# Neural-network predictions

compound & theory & remark & E_form [eV per atom] \\
\hline
amorphous Sn48Zn31Ga11Si10 oxide & ML-r2SCAN+rVV10 & a learned potential made the glass & -1.9 \\
amorphous 95.8HfO₂·2.6Al₂O₃·1.6La₂O₃ & ML-r2SCAN+rVV10 & a learned potential made the glass & -3.7 \\
amorphous B56Si25Ge11Zn8 oxide & ML-r2SCAN+rVV10 & a learned potential made the glass & -2.5 \\
amorphous Te81Hf19 oxide & ML-r2SCAN+rVV10 & a learned potential made the glass & -1.6 \\
amorphous Ge61Te21Se18 & ML-r2SCAN+rVV10 & a learned potential made the glass & 0.0 \\
a-Si₂₈N₃₂H₄₀ (density 2.553 g/cm³) & ML-r2SCAN+rVV10 & a learned potential made the glass & -0.6 \\
amorphous Zr68Zn15Hf10Ta7 oxide & ML-r2SCAN+rVV10 & a learned potential made the glass & -3.4 \\
amorphous Zr₆₁Fe₃₉ alloy & ML-r2SCAN meta-GGA & a learned potential made the glass & 0.1 \\
amorphous La60Hf27B13 oxide & ML-r2SCAN+rVV10 & a learned potential made the glass & -3.6 \\
amorphous Zr55Hf45 oxynitride with 6% N & ML-r2SCAN+rVV10 & a learned potential made the glass & -3.6 \\
amorphous Fe₄₂Co₃₂Li₁₅W₁₁ alloy & ML-r2SCAN meta-GGA & a learned potential made the glass & 0.2 \\
amorphous C78Si22 oxide & ML-r2SCAN+rVV10 & a learned potential made the glass & -2.3 \\
amorphous Zr₄₅Cu₁₄Ti₆B₃₅ alloy & ML-r2SCAN meta-GGA & a learned potential made the glass & -0.3 \\
amorphous 83.5SiO₂·13.4TiO₂·3.1B₂O₃ & ML-r2SCAN+rVV10 & a learned potential made the glass & -3.0 \\
a-Zr₁₉Te₄₁Se₄₀ & ML-r2SCAN+rVV10 & a learned potential made the glass & -0.5 \\
amorphous 73Nb₂O₅·19Ga₂O₃·8La₂O₃ & ML-r2SCAN+rVV10 & a learned potential made the glass & -2.8 \\
amorphous Co₆₈Fe₂₂Zr₃B₇ alloy & ML-r2SCAN meta-GGA & a learned potential made the glass & 0.0 \\
melt-quenched amorphous B₂₁.₁Mg₁₃Y₁₀.₈O₄₄.₂N₁₁ & ML-r2SCAN+rVV10 & a learned potential made the glass & -2.6 \\
amorphous Zr₇₇W₆Ni₅B₁₂ alloy & ML-r2SCAN meta-GGA & a learned potential made the glass & 0.0 \\
a-Fe₇₀N₃₀ (density 1.731 g/cm³) & ML-r2SCAN+rVV10 & a learned potential made the glass & 0.2 \\
amorphous Fe₅₇Co₂₄Y₁₉ alloy & ML-r2SCAN meta-GGA & a learned potential made the glass & 0.1 \\
amorphous Ge50Ti31Hf19 oxide & ML-r2SCAN+rVV10 & a learned potential made the glass & -2.6 \\
amorphous Nb59Ga41 oxide & ML-r2SCAN+rVV10 & a learned potential made the glass & -2.5 \\
amorphous 52.9ZrO₂·29.4TiO₂·10.6Ga₂O₃·7.1Li₂O & ML-r2SCAN+rVV10 & a learned potential made the glass & -3.2 \\